Machine-learning estimates, not calculations

Q: What does surrogate r2SCAN+rVV10 give for a film of Ru(0001) (P6₃/mmc) on Bi(01-12) (R-3m)?
A: The separation work is 2.68 J/m².

Q: What does surrogate r2SCAN+rVV10 give for a film of Ni(100) (Fm-3m) on SnO₂(100) (P4₂/mnm) (remark: this method failed a lab check: work of separation)?
A: The separation work is 2.01 J/m².

Task: estimate the surrogate r2SCAN+rVV10 result for a film of YPt₂(111) (Fd-3m) on GaS(0001) (P6₃/mmc) (remark: this method failed a lab check: work of separation).
Answer: separation work 1.05 J/m²

Q: What does surrogate r2SCAN+rVV10 give for a film of ZnSe(110) (F-43m) on Sc₄C₃(110) (I-43d)?
A: The separation work is 1.84 J/m².

Q: What does surrogate r2SCAN+rVV10 give for P6/mmm ScB2(10-11) on Pm-3m TmAu(110)?
A: The separation work is 2.53 J/m².

Q: What does surrogate r2SCAN+rVV10 give for a film of V₃B₄(110) (Immm) on Mo₃B₂(100) (P4/mbm)?
A: The separation work is 4.83 J/m².

Q: What does surrogate r2SCAN+rVV10 give for P63/mmc Zr2N2S(0001) on P63mc AlN(0001)A?
A: The separation work is 3.31 J/m².

Task: estimate the surrogate r2SCAN+rVV10 result for a film of CdSnP₂(100) (I-42d) on Ba₃TiS₅(001) (I4/mcm).
Answer: separation work 0.87 J/m²

Q: What does surrogate r2SCAN+rVV10 give for a film of KAuO₂(001) (Pmmm) on Sr₂ZnN₂(001) (I4/mmm)?
A: The separation work is 0.2 J/m².

Q: What does surrogate r2SCAN+rVV10 give for a film of PdGa(110) (P2₁3) on HfSe₂(0001) (P-3m1) (remark: this method failed a lab check: work of separation)?
A: The separation work is 0.69 J/m².

Task: estimate the surrogate r2SCAN+rVV10 result for a film of Mn₂Au(110) (I4/mmm) on CaAgAs(10-10) (P-62m) (remark: this method failed a lab check: work of separation).
Answer: separation work 1.96 J/m²

Q: What does surrogate r2SCAN+rVV10 give for a film of Li₂Te(110) (Fm-3m) on HfSe₂(0001) (P-3m1)?
A: The separation work is 0.26 J/m².